# A fitted model's guesses for materials that may not exist (not simulated directly)

We ran ML-r²SCAN+U on Zn₂Mn₃AlP₆O₂₄ in P1 and found that its energy difference from the first conduction band to the next with the same spin is 0.25 eV.
We ran ML-r²SCAN+U on AlCo₃Cu₄O₈ in P2/m and found that its energy difference from the first conduction band to the next with the same spin is 0.08 eV.
When ScCu₂LuO₄ in P3̄m1 is calculated with ML-r²SCAN+U, the energy difference from the first conduction band to the next with the same spin is 0.09 eV.
When MoMgNdNaO₆ in P2₁ is calculated with ML-r2SCAN meta-GGA, the energy difference from the first conduction band to the next with the same spin is 0.02 eV.
We ran ML-r²SCAN+rVV10 on C₂₂H₃₀CuN₄O₁₄As₂ in P1̄ and found that its energy difference from the first conduction band to the next with the same spin is 0.76 eV.
We ran ML-r²SCAN+rVV10 on Mn₃La₁₂Se₇S₁₄ in Cmmm and found that its energy difference from the first conduction band to the next with the same spin is 0.11 eV.
When MoBe₃Mn₂CaO₉ in Fm3̄m is calculated with ML-r2SCAN meta-GGA, the energy difference from the first conduction band to the next with the same spin is 0.12 eV.
We ran ML-r2SCAN meta-GGA on Np(OsO4)F in P21/c and found that its energy difference from the first conduction band to the next with the same spin is 0.02 eV.
We ran ML-r²SCAN+U on Nb4GdCu3O12 in Cm and found that its energy difference from the first conduction band to the next with the same spin is 0.09 eV.
When PdMnS₄ in C2/m is calculated with ML-r²SCAN+rVV10, the energy difference from the first conduction band to the next with the same spin is 0.13 eV.
We ran ML-r²SCAN+U on FeLaBi₂O₆ in P2₁/c and found that its energy difference from the first conduction band to the next with the same spin is 0.00 eV.
We ran ML-r2SCAN meta-GGA on Y9Ta2OsO21 in Cmcm and found that its energy difference from the first conduction band to the next with the same spin is 0.04 eV.
When CoFr₂F₅ in Imm2 is calculated with ML-r²SCAN+U+rVV10, the energy difference from the first conduction band to the next with the same spin is 0.11 eV.
We ran ML-r2SCAN meta-GGA on Ba5Ni2As4Ir3O26 in P-1 and found that its energy difference from the first conduction band to the next with the same spin is 0.06 eV.
We ran ML-r²SCAN+U on Co2(TiO3)F2 in Pnma and found that its energy difference from the first conduction band to the next with the same spin is 0.00 eV.
We ran ML-r²SCAN+U on CoIn₂O₄ (cobalt indate) in Imma and found that its energy difference from the first conduction band to the next with the same spin is 2.08 eV.
When Cu₂FePuCsBr₉Cl in P1̄ is calculated with ML-r²SCAN+U, the energy difference from the first conduction band to the next with the same spin is 0.04 eV.
When NdFe₃Al₄O₁₂ in R32 is calculated with ML-r²SCAN+U, the energy difference from the first conduction band to the next with the same spin is 0.01 eV.
We ran ML-r²SCAN+U+rVV10 on Cr₂BaO₆ in Cmcm and found that its energy difference from the first conduction band to the next with the same spin is 0.01 eV.
We ran ML-r²SCAN+rVV10 on Rb₄P₄OsO₁₃ in I4/m and found that its energy difference from the first conduction band to the next with the same spin is 0.08 eV.
We ran ML-r²SCAN+rVV10 on ReS6Cl2 in P-1 and found that its energy difference from the first conduction band to the next with the same spin is 0.04 eV.
We ran ML-r²SCAN+U on MoNaH₂I₈ in Cccm and found that its energy difference from the first conduction band to the next with the same spin is 0.11 eV.
We ran ML-r²SCAN+rVV10 on NpTlBr₅ in C2/c and found that its energy difference from the first conduction band to the next with the same spin is 0.01 eV.
When Na3Rb3CoF8 in R-3m is calculated with ML-r²SCAN+U, the energy difference from the first conduction band to the next with the same spin is 0.74 eV.